Surrogate-model predictions for materials that may not exist

crystal & symmetry & functional & result \\
\hline
SrIn₂SnO₆ (strontium indium tin oxide) & R-3, #148 & ML-HSE06 hybrid DFT & electronic dielectric constant 3.41 \\
NaLuMo₂O₈ (sodium lutetium molybdenum oxide) & I-4, #82 & ML-r2SCAN meta-GGA & clamped-ion permittivity ε∞ computed with the r2SCAN functional 4.10 \\
Ca2Be2Al2O7 & R-3m & ML-r2SCAN meta-GGA & electronic dielectric constant 2.91 \\
Ag₂BeS₂Se₂Sn & C2, #5 & ML-HSE06, on the structure from r²SCAN & high-frequency dielectric constant (HSE06) 6.66 \\
Ca₄NiO₅ (calcium nickel oxide) & C2/m, #12 & ML-r²SCAN+U and HSE06 & electronic dielectric constant 3.67 \\
TlLaSe2 & R-3m & ML-r²SCAN+rVV10 and PBEsol & electronic dielectric constant 7.96 \\
Na₂BiCrF₈ (sodium bismuth chromium fluoride) & Cmmm, #65 & ML-HSE06 hybrid DFT & electronic dielectric constant 2.22 \\
Ba₂ClCuO₂ & R-3m, #166 & ML-r2SCAN meta-GGA & electronic dielectric constant 3.48 \\
BaY2Te4 & Pnma & ML-HSE06, on the structure from r²SCAN & high-frequency dielectric constant (HSE06) 7.08 \\
K2Mg3Se4 & C222 & ML-r2SCAN meta-GGA & clamped-ion permittivity ε∞ computed with the r2SCAN functional 3.93 \\
Mo₃Nd₂O₉S₃ & P4/mmm, #123 & ML-r2SCAN meta-GGA & electronic dielectric constant 5.67 \\
Ba6Nd4HfSeCl4O14 & Pmma & ML-r2SCAN meta-GGA & electronic dielectric constant 3.71 \\
lanthanum arsenate & P6₂22, #180 & ML-r2SCAN meta-GGA & electronic dielectric constant 3.09 \\
Rb2Ti4O9 & P63/m & ML-r2SCAN meta-GGA & clamped-ion permittivity ε∞ computed with the r2SCAN functional 4.15 \\
Sr₃BeO₄ (strontium beryllium oxide) & P3m1, #156 & ML-HSE06 hybrid DFT & electronic dielectric constant 3.20 \\
Na₂NpHfN₄ (sodium neptunium hafnium nitride) & P2/m, #10 & ML-r2SCAN meta-GGA & electronic dielectric constant 7.23 \\